# Values estimated by a neural network for materials that may not exist (not calculations)

When SrGaAuO3 in P2/c (at 300 K) is calculated with ML-r²SCAN+U, the κ$_L$ along c is 3.9 W/m-K.
When Ti$_2$GeSe$_6$ in P4 (at 300 kelvin) is calculated with ML-r²SCAN+rVV10, the κ$_L$ along c is 1.61 W/m-K.
We ran ML-r2SCAN on LaSCl in Pnma (at 300 kelvin) and found that its κ$_L$ along c is 2.09 W/m-K.
We ran ML-r²SCAN+rVV10 on UY$_2$Sr$_3$Sb$_6$ in C2/m (at 300 kelvin) and found that its κ$_L$ along c is 5.6 W/m-K.
When SiPO$_4$F in Pnma (at 300 kelvin) is calculated with ML-r2SCAN, the κ$_L$ along c is 11.4 W/m-K.
When Ge$_2$InAlSe$_5$ in Cmc2$_1$ (at 300 kelvin) is calculated with ML-r²SCAN+rVV10, the κ$_L$ along c is 0.68 W/m-K.
We ran ML-r²SCAN+rVV10 on Rb3Au2IBr3 in Ccce (at 300 K) and found that its κ$_L$ along c is 0.38 W/m-K.
When Mn$_3$Co$_{10}$O$_{16}$ in R-3m (at 300 kelvin) is calculated with ML-r²SCAN+U, the κ$_L$ along c is 20.3 W/m-K.
We ran ML-r²SCAN+U on PuRbF$_4$ in Pnma (at 300 kelvin) and found that its κ$_L$ along c is 1.37 W/m-K.
When La$_3$AsTe$_6$ in Cmc2$_1$ (at 300 kelvin) is calculated with ML-r²SCAN+rVV10, the κ$_L$ along c is 0.90 W/m-K.
We ran ML-r²SCAN+U on ZnFe$_2$As$_2$O$_{10}$H$_2$ in P-1 (at 300 kelvin) and found that its κ$_L$ along c is 3.23 W/m-K.
When MnLaSbO in P4/nmm (at 300 kelvin) is calculated with ML-r2SCAN, the κ$_L$ along c is 3.40 W/m-K.